Estimates from a network trained on simulations for real and hypothetical materials

At the ML-r²SCAN level, orthorhombic Ba$_{2}$Sn$_{7}$Zn$_{12}$ (space group No. 22) shows an A^U of 0.61.

At the ML-r²SCAN level, orthorhombic Hg$_{8}$Mg$_{3}$Pb$_{3}$Sr$_{4}$ (space group No. 71) shows a density of states at the Fermi level of 0.395 per eV per atom.

According to ML-r2SCAN+rVV10, hexagonal MoSe$_{8}$W$_{3}$ (space group No. 187) has a shear wave velocity of 2.09 km/s.

At the ML-r²SCAN level, tetragonal PRbV (space group No. 132) shows an E of 27.6 GPa.